Approximate values from a learned model.

CdZn2Be2S5 (C2), P on S's site | an ML model of the study of a defect (r²SCAN+rVV10, against HSE06's band edges, with one trapped carrier's self-interaction removed) (remark: further charges may be stable) | defect's formation energy in mid-gap, under the growth that favours it: 0.72 eV
AgIn2PSe2 (No. 119), Sn_In, in the growth limit that most favours this defect | ML-r²SCAN+rVV10 with HSE06 band edges (remark: further charges may be stable) | formation energy with Fermi level in mid gap: 0.33 eV
CdZn2Se3 (No. 9), Bi_Se | an ML model of the study of a defect (r²SCAN+rVV10, against HSE06's band edges) (remark: further charges may be stable) | defect's formation energy in mid-gap, under the growth that favours it: 1.67 eV
Sr2GaSbO6 (No. 87), Mg_Sr, in the growth limit that most favours this defect | ML-r²SCAN with HSE06 band edges (remark: further charges may be stable) | formation energy with Fermi level in mid gap: 2.05 eV
YP5O14 (yttrium pentaphosphate) (No. 15), H_i, in the growth limit that most favours this defect | ML-r²SCAN with HSE06 band edges (remark: further charges may be stable) | formation energy with Fermi level in mid gap: 1.41 eV
InO (I4/mmm), O vacancy, in the growth that favours it most | ML-r²SCAN with HSE06 band edges (remark: further charges may be stable) | formation energy with Fermi level in mid gap: 0.28 eV
CaCu2S2 (No. 164), Ge_S, in the growth limit that most favours this defect | ML-r²SCAN with HSE06 band edges (remark: further charges may be stable) | formation energy with Fermi level in mid gap: 2.93 eV
CaO (quicklime) (No. 225), F_O, in the growth limit that most favours this defect | ML-r²SCAN with HSE06 band edges (remark: further charges may be stable) | formation energy with Fermi level in mid gap: -1.19 eV
LiRb2Sb (No. 21), Vac_Li, in the growth limit that most favours this defect | ML-r²SCAN+rVV10 with HSE06 band edges (remark: further charges may be stable) | formation energy with Fermi level in mid gap: 0.37 eV
SrCa2P2 (No. 164), Mn_Ca, in the growth limit that most favours this defect | ML-r²SCAN+rVV10 with HSE06 band edges (remark: further charges may be stable) | formation energy with Fermi level in mid gap: 0.55 eV
orthorhombic NaCuUS₃ (Cmcm, no. 63), antisite S on the U sublattice, in the growth that favours it most | ML-r²SCAN+rVV10 with HSE06 band edges (remark: further charges may be stable) | formation energy with Fermi level in mid gap: 2.30 eV
monoclinic Ba₂Sn₃O₈ (C2/m, no. 12), Nd replacing Sn, in the growth that favours it most | ML-r²SCAN with HSE06 band edges (remark: further charges may be stable) | formation energy with Fermi level in mid gap: 1.90 eV
Sr3AlF9 (No. 43), Al_i, in the growth limit that most favours this defect | ML-r²SCAN with HSE06 band edges (remark: further charges may be stable) | formation energy with Fermi level in mid gap: -0.83 eV
FrBiSe2 (No. 166), Vac_Bi, in the growth limit that most favours this defect | ML-r²SCAN+rVV10 with HSE06 band edges (remark: further charges may be stable) | formation energy with Fermi level in mid gap: 1.74 eV
BPH (No. 156), Si_P | an ML model of the study of a defect (r²SCAN+rVV10, against HSE06's band edges) (remark: further charges may be stable) | defect's formation energy in mid-gap, under the growth that favours it: 0.59 eV
Ra3Gd2MoO9 (No. 164), Zr_Gd, in the growth limit that most favours this defect | ML-r²SCAN with HSE06 band edges (remark: further charges may be stable) | formation energy with Fermi level in mid gap: -1.30 eV
Ag2MgSnS4 (No. 121), Vac_Mg, in the growth limit that most favours this defect | ML-r²SCAN with HSE06 band edges (remark: further charges may be stable) | formation energy with Fermi level in mid gap: 1.45 eV
orthorhombic lutetium tungstate, Lu_i, in the growth limit that most favours this defect | ML-r²SCAN with HSE06 band edges (remark: further charges may be stable) | formation energy with Fermi level in mid gap: 2.21 eV
LiNdW2O8 (No. 15), N_O | an ML model of the study of a defect (r²SCAN, against HSE06's band edges) (remark: further charges may be stable) | defect's formation energy in mid-gap, under the growth that favours it: 2.17 eV
HfOS (hafnium oxysulfide) (No. 198), Hf-site vanadium, in the growth limit that most favours this defect | ML-r²SCAN with HSE06 band edges (remark: further charges may be stable) | formation energy with Fermi level in mid gap: 1.66 eV
NaInO2 (sodium indate) (No. 166), Mg_In | an ML model of the study of a defect (r²SCAN, against HSE06's band edges, with one trapped carrier's self-interaction removed) (remark: further charges may be stable) | defect's formation energy in mid-gap, under the growth that favours it: 0.49 eV
ordered GeTe0.5Se0.5 (No. 6), Al_Ge, in the growth limit that most favours this defect | ML-r²SCAN+rVV10 with HSE06 band edges (remark: further charges may be stable) | formation energy with Fermi level in mid gap: 1.07 eV
Ca3Al2Ge3O12 (No. 230), I_i | an ML model of the study of a defect (r²SCAN, against HSE06's band edges) (remark: further charges may be stable) | defect's formation energy in mid-gap, under the growth that favours it: 7.94 eV
Ra2SrTeO6 (R-3), F on O's site, in the growth that favours it most | ML-r²SCAN with HSE06 band edges (remark: further charges may be stable) | formation energy with Fermi level in mid gap: 0.84 eV